Estimates, from a fitted model

Table 1. Selected properties of Ti2W. ML-estimated Debye temperature: 527 K

Table 1. Selected properties of LiCdSb. ML-estimated heat conductivity: 2.29 W/(m K)